{"formula": "IrBa2", "sg": "P21/c", "case": "(11-1) surface", "xc": "ML-r2SCAN", "surface energy [J/m²]": 0.37}